README: all listed values are machine-learned estimates of what the stated method would give and should not be cited as calculations or measurements. Some random noise has been added.

For the relaxed adhesion energy (work per area to split the interface, minimized over which surface keeps the impurity) for an interface holding 0.17 ML of H between CuAu(101) and rock salt-type TaN(110) (remark: not checked against measurements), the ML-estimated r2SCAN value is 1.81 J/m2.
For an interstitial B atom at the buried interface of HfIr3 (relaxed from COD 1522740)-covered SiGe(110) (remark: an idealized interface), the ML-estimated r2SCAN minimum segregation energy (interface minus semiconductor interior, at the most favourable site) is -5.0 eV.
The ML-estimated HSE06 prediction for the binding energy (drop in energy from two distant neutral defects to one neutral pair) of vanadium at a site normally held by Si immediately neighbouring the Y-on-Ge substitution in SiGe (F-43m) is about 3.5 eV.
This section concerns the Zr-on-Si substitution next to a single Sr atom replacing Ge in SiGe (F-43m), whose association energy (energy released on pairing, with all species neutral) in ML-estimated HSE06 is about 2.6 eV.
In the case of the Pt(001)/WO3(001) (monoclinic tungsten trioxide structure) junction incorporating S at an areal density of 10.2 nm^-2 (remark: not checked against measurements), the relaxed interfacial work of separation from ML-estimated r2SCAN is 0.0 J/m2.
As for the Nb_i defect paired with a substitutional Zr atom at nearest-neighbour distance in silicon, the association energy (energy released on pairing, with all species neutral) with ML-estimated HSE06 comes out at about 1.7 eV.
With exchange and correlation described by ML-estimated r2SCAN+rVV10, the relaxed separation work (lower of the values for leaving the impurity on the film or on the substrate) for an overlayer of Al(111) on Ti-ended aluminium diboride-type TiB2(0001) with 10.8 O atoms per square nanometre at the buried interface (remark: this method has passed no lab check, and failed one on pairs that react) is 2.01 J/m2.
The ML-estimated HSE06 value of the pair binding energy (neutral charge states, negative if unbound) for Au occupying one Ge site adjacent to the Fe_Ge substitutional defect in SiGe (F-43m) is about 0.4 eV.
Density functional theory with ML-estimated r2SCAN puts the bulk-to-interface segregation energy for Se on a host lattice site at the buried interface of ScNi2Ga-covered Si(001) (remark: an idealized interface) at about -2.14 eV.
Within the ML-estimated HSE06 approximation, the neutral complex binding energy for one N atom in an interstitial position paired with substitutional Co on the In site at nearest-neighbour distance in InP (F-43m) takes the value 1.40 eV.
What does ML-estimated r2SCAN give for the segregation energy per dopant atom of an interstitial Ru atom placed at the NbGe2-on-Si(111) interface (remark: an idealized interface)? -2.7 eV.
Property: neutral binding energy (referenced to the two isolated neutral defects, positive if pairing is favoured); system: Si (Fd-3m) with the Y_Si substitutional defect sitting right next to interstitial Cr; ML-estimated HSE06 value: about 2.1 eV.
Based on ML-estimated HSE06, the association energy (energy released on pairing, with all species neutral) for the 1NN complex of the Cu_In substitutional defect with the Sb-on-In substitution in In0.5Ga0.5As, with In and Ga in alternate (001) planes (the real alloy is mostly random) is estimated at 1.5 eV.
Checked the ML-estimated r2SCAN work of separation after relaxation for the NiAl(110)/α-MoB-type WB(112) interface after the addition of 4.3e14 S atoms per square centimetre (remark: not checked against measurements) and got 0.62 J/m².
Within ML-estimated HSE06, the binding energy (drop in energy from two distant neutral defects to one neutral pair) for Ag substituting for Si in the first coordination shell of one Ru atom in an interstitial position in silicon comes to 1.9 eV.
The ML-estimated HSE06 data give the neutral-state binding energy for the nearest-neighbour pair of Bi on the Ge sublattice and Hf at an interstitial site in germanium as 0.43 eV.
Next is an interstitial Fe atom at the plane of contact between NiB and Si(001) (remark: an idealized interface), where ML-estimated r2SCAN puts the best-site segregation energy at about -2.0 eV.
With ML-estimated r2SCAN, the segregation energy (energy change on moving the dopant from inside the semiconductor to its most stable interface site) for an interstitial Ni atom at the buried interface of amorphous Al2Si2O7-covered Ge(001) (remark: an idealized interface; a learned potential made the glass) is about -0.15 eV.
